1. monoclinic C₂H₈ClPS (P2₁/c, monoclinic): ML-r2SCAN+rVV10 valence-band separation E_v1 − E_v2 0.00 eV
2. trigonal MgB₂C₂ (P3̄m1, trigonal): ML-r2SCAN meta-GGA valence-band separation E_v1 − E_v2 0.06 eV
3. tetragonal Ag₂InAsSe₄ (I4̄, tetragonal): ML-r2SCAN+rVV10 valence-band separation E_v1 − E_v2 0.70 eV
4. hexagonal CaMnH₉ (P6₃/mmc, hexagonal): ML-r2SCAN meta-GGA valence-band separation E_v1 − E_v2 0.03 eV
5. tetragonal ordered Cs₀.₅Na₀.₅SrAs (P4mm, tetragonal): ML-r2SCAN+rVV10 valence-band separation E_v1 − E_v2 0.00 eV
6. monoclinic YGa₃S₆ (P2₁/m, monoclinic): ML-r2SCAN meta-GGA valence-band separation E_v1 − E_v2 0.18 eV
7. orthorhombic Rb(NH₃)₂Br (Ibam, orthorhombic): ML-r2SCAN+rVV10 valence-band separation E_v1 − E_v2 0.02 eV
8. tetragonal PbZnCl₄ (I4₁/amd, tetragonal): ML-r2SCAN+rVV10 valence-band separation E_v1 − E_v2 0.01 eV
9. hexagonal Sr₇Li₃TeP₅ (P6̄m2, hexagonal): ML-r2SCAN+rVV10 valence-band separation E_v1 − E_v2 0.01 eV
10. C8H12BrSr3O3S (P21): ML-r2SCAN+rVV10 valence-band separation E_v1 − E_v2 0.00 eV
11. trigonal Sr₄Rh₂GeO₉ (P321, trigonal): ML-r2SCAN meta-GGA valence-band separation E_v1 − E_v2 0.00 eV
12. orthorhombic YAsS (Pnma, orthorhombic): ML-r2SCAN meta-GGA valence-band separation E_v1 − E_v2 0.00 eV